Rough figures, taken from calculations and perturbed at random.

Checked the approximate r²SCAN work of separation with slabs frozen at the interface geometry for crystalline MoNbN2 on amorphous Al2O3 with 4.5 O/nm² between them (remark: a learned potential made the glass) and got 3.49 J/m2.
Estimated charge-state transition level (+/-) referenced to the VBM for Mg on Al's site next to a vacancy of O in theta-Al2O3 (C2/m) (approximate PBE0): about 4.4 eV.
Q: What is the approximate r2SCAN+rVV10 with HSE06 band edges conduction-band offset (GeSb2Te4 minus GeSe) for rhombohedral GeSb2Te4(0001) on orthorhombic GeSe(001)? A: -0.8 eV.
If you need the conduction-band offset (Al0.3125Ga0.6875Sb minus In0.9375Al0.0625As) for the InxAl1−xAs (x = 0.9375)/AlxGa1−xSb (x = 0.3125) heterojunction, strained to GaSb (001), approximate HSE06 with spin–orbit coupling gives 0.9 eV.
The value we adopt for the approximate r2SCAN+rVV10 with HSE06 band edges conduction-band offset (BN minus MoSe2) of a BN/MoSe2 van der Waals heterostructure is about 2.77 eV.
Approximate r²SCAN puts the energy for Si-site substitution in the third atomic layer of Si with respect to the main interfacial site for Al in place of Ge or Si at the interface of Si0.5Ge0.5 on Si(111) (1.95×10¹⁴ per cm²) (remark: the alloy is an ordered stand-in) at about 0.31 eV.
With approximate HSE, the E_b (neutral pair from neutral constituents, positive if bound) for Be on Ga's site next to a vacancy of Ga in zinc-blende GaSb (F-43m) (remark: Be_Ga–v_Ga(-1) may not be converged) is about 0.2 eV.
For the (Hf_Si + C_O) complex in α-quartz SiO2 (remark: C_O–Hf_Si(+2) may not be converged; C_O–Hf_Si(+1) may not be converged; the host may rearrange around C_O–Hf_Si(+1); the host may rearrange around C_O–Hf_Si(+2)), the approximate HSE charge-state transition level (2+/+) under the CBM is 5.22 eV.
As for Pb substituting for Ge or Si at the interface of Ge grown on Si0.25Ge0.75(001) (1.59×10¹⁴ cm⁻²) (remark: the alloy is an ordered stand-in), the energy difference (Ge site in the 3rd atomic plane of Si0.25Ge0.75 minus main interface site) with approximate r²SCAN comes out at 0.06 eV.
The entry for the In0.5Al0.5P/In0.5Ga0.5P(001) heterojunction with an interfacial Se_P defect (0.78×10¹⁴ cm⁻²) records the approximate r²SCAN energy to transfer the dopant from the In0.5Ga0.5P interior to the interface as about 0.04 eV.
When tin occupying the silicon site at the interface of GaP grown on (001)-oriented silicon (1.69×10¹⁴ cm⁻²) is treated with approximate HSE, the change in ΔE_v and ΔE_c (GaP − Si) is about 0.03 eV.
Note that the approximate r2SCAN (VASP, relaxed) energy of segregation from the bulk for an amorphous Ti0.62(Si,Ge)0.38 contact on Si0.5Ge0.5 (sample 4) with Sb next to 4 Ti, 1 Ge and 3 Si atoms at void site 3 of the film is about -1.56 eV.
If you need the intergranular segregation free energy for Cl in Ru at 400 K, approximate r²SCAN gives -1.74 eV.
The 3D migration barrier obtained with approximate r²SCAN for the N–vacancy pair moving on the Se sublattice in ZnSe (+1 charge state) is 2.64 eV.
In the case of the Lu/ZrO2 interface (remark: a learned potential made the glass; doubtful), the p-type barrier height from approximate r2SCAN with HSE06 band edges is about 4.49 eV.
Within the approximate PBE0 approximation, the charge-state transition level (+/2-) referenced to the VBM for the (V_Y + Si_Y) complex in cubic Y2O3 (Ia-3, No. 206) (remark: the host may rearrange around Si_Y–v_Y(+1)) takes the value about 2.03 eV.
